formula, symmetry, functional, result
La2AsP, "P321, trigonal", ML-r²SCAN+rVV10, plasma frequency 0.42 eV
In2Ga4Si4BiSbC4, R3, ML-r2SCAN, plasma frequency 2.29 eV
Y2ScRuAl3Ge2, P63/mmc, ML-r2SCAN, plasma frequency 2.06 eV
Mg17Al14Ni2Rh4, R-3m, ML-r2SCAN, plasma frequency 3.36 eV
Mn3Fe6Ni6Sb, Pm, ML-r2SCAN, plasma frequency 3.87 eV
PbHf3O13P3, "P2_1/m, monoclinic", ML-r2SCAN, plasma frequency 0.99 eV
Ga4Zn5Mn, "C2/m, monoclinic", ML-r2SCAN, plasma frequency 4.84 eV
CaSrGe4, "P-3m1, trigonal", "ML-r²SCAN, from the Fermi surface", mean plasma frequency 1.68 eV